- amorphous SiO2/HfO2 with an oxide layer of 50% Ba and 50% W: ML-r2SCAN (remark: a learned potential made the glass; this method failed a lab check; the HfO2 is largely crystalline) change in threshold voltage -0.815 V